# ML estimates for materials that may not exist (not calculations)

formula, space group, system, theory, remark, result
Ga₂S₃, Iba2, "vacancy-mediated Ga self-diffusion, ion charge: 2, path: the easiest", ML-HSE06 on a learned potential's paths, -, migration energy 1.01 eV
Nb₈InGd₇O₃₂, C2, -, ML-DFT-r2SCAN, -, electron effective mass 5.6 m_0
MnPd3, Pm-3m, "neutral Mn vacancy, Mn-rich", ML-DFT-r2SCAN, -, formation enthalpy 2.67 eV
amorphous S₆₀Sb₄₀, -, -, ML-DFT-HSE06, a learned potential made the glass, estimated energy gap excluding band tails 2.27 eV
I in Pt at 750 K, -, -, ML-DFT-r2SCAN, -, intergranular segregation free energy -0.99 eV
amorphous S₄₄Se₃₄Ge₁₅Si₇, -, -, ML-r2SCAN+D3, a learned potential made the glass, formation energy per atom -0.22 eV/atom
Mg3Te2S, Cc, Li on Mg's site, ML-r2SCAN+rVV10 with HSE06 band edges, further charges may be stable, charge-state transition level (0/-) referenced to the VBM 0.91 eV
MgBO₃, Cmcm, -, ML-PBEsol+U, without LO-TO splitting, top zone-centre optical mode 1398 cm-1